| crystal | method | remark | Schottky barrier to the conduction band [eV] |
|---|---|---|---|
| Nb3Te4(10-10)/Cu2CdSnTe4(001) contact | ML-r²SCAN+rVV10 with HSE06 band edges | this method failed a lab check | 0.21 |
| Pm-3m MgPd(110) on Immm K2PtS2(011) | ML-r²SCAN+rVV10 with HSE06 band edges | this method failed a lab check | 0.70 |
| LuPd(110)/ZnPtF6(12-32) contact | ML-r²SCAN+rVV10 with HSE06 band edges | this method failed a lab check | 0.90 |
| tantalum ditelluride (20-1)/boron phosphate (100) contact | ML-r²SCAN+rVV10 with HSE06 band edges | this method failed a lab check | 2.28 |
| NbRh3(110)/gallium germanium telluride (0001) contact | ML-r²SCAN+rVV10 with HSE06 band edges | this method failed a lab check | 0.54 |
| tungsten mononitride (10-10)/tellurium dioxide (101) contact | ML-r²SCAN+rVV10 with HSE06 band edges | this method failed a lab check | 1.66 |
| hafnium(10-10)/gadolinium vanadate (100) contact | ML-r²SCAN+rVV10 with HSE06 band edges | this method failed a lab check; 4f levels left out | 0.35 |
| tantalum triselenide (001)/beryllium selenide (110) contact | ML-r²SCAN+rVV10 with HSE06 band edges | this method failed a lab check | 2.33 |